{"formula": "(001) tetragonal AuRh2Zr surface", "sg": "P4/mmm, no. 123", "xc": "ML-r2SCAN", "work function [eV]": 4.63}
{"formula": "(0001) trigonal BiCo2O6 surface", "sg": "P-31m, no. 162", "xc": "ML-PBEsol", "work function [eV]": 5.38}